A fitted model's guesses for real and hypothetical materials

ML-r²SCAN+rVV10 run on amorphous Zn47In34S19 oxide (remark: a learned potential made the glass) finished: mass density = 5.47 g/cc
ML-r²SCAN+rVV10 run on melt-quenched amorphous Bi26.7Zr15O34.4N23.9 (remark: a learned potential made the glass) finished: mass density = 7.31 g/cc